Rough figures, taken from calculations and perturbed at random

Within approximate HSE06, substitutional Te on the As site and the Si_Ga substitutional defect side by side in zinc-blende GaAs (space group F-43m) is found to have a Fermi-level-dependent binding energy at mid-gap of -0.54 eV.